Estimated by a model fitted to DFT

We ran ML-predicted r²SCAN on interstitial palladium diffusion in ordered zinc-blende InGaAs2 (q=+1) and found that its migration barrier is 0.28 eV. When interstitial phosphorus diffusion in AlN (q=+3) is calculated with estimated r²SCAN, the migration barrier is 1.56 eV.